Calculated results with some random noise added

| crystal | system | theory | (-/2-) double acceptor level below the conduction band [eV] |
|---|---|---|---|
| wurtzite aluminum nitride | defect pair of a substitutional B impurity at the Al site and a substitutional Li impurity at the Al site | approximate hybrid DFT (HSE06) | 3.69 |